Estimates for ideal, clean interfaces

| Formula | Functional | Remark | Work of separation [J/m²] |
|---|---|---|---|
| hexagonal TaB₂ (101̄1)/cubic HfO₂ (110) | ML-estimated r²SCAN+rVV10 | this method failed a lab check: work of separation | 1.62 |
| Pt (111)/TaN-terminated ε-TaN-type TaN (112̄1) stack | ML-estimated r²SCAN+rVV10 | this method has passed no lab check, and failed one on pairs that react | 3.84 |
| cubic HoTl (110)/face-centered cubic Ag (111) | ML-estimated r²SCAN+rVV10 | - | 1.96 |
| body-centered cubic Na (111)/β-Co (110) | ML-estimated r²SCAN+rVV10 | - | 1.48 |